- PbTb4Ag3O14 (R-3m): ML-r²SCAN+U modulus of rigidity (G) 69 GPa
- Pb₂ZnNa₈O₃F₈ (P3m1): ML-r²SCAN+U modulus of rigidity (G) 27.0 GPa
- VGe₂Al (F-43m): ML-DFT-r2SCAN modulus of rigidity (G) 27.5 GPa
- In₂Ba₃As₄ (C2/m): ML-r²SCAN+rVV10 modulus of rigidity (G) 20.3 GPa
- Bi3Sb2 (Cm): ML-r²SCAN+rVV10 modulus of rigidity (G) 19.8 GPa
- Co2TiIn (Pmmn): ML-DFT-r2SCAN modulus of rigidity (G) 72 GPa
- Zn₃Ag₂Sr (P6/mmm): ML-DFT-r2SCAN modulus of rigidity (G) 27.7 GPa
- TiRhMnS₄ (Cm): ML-r²SCAN+rVV10 modulus of rigidity (G) 41.5 GPa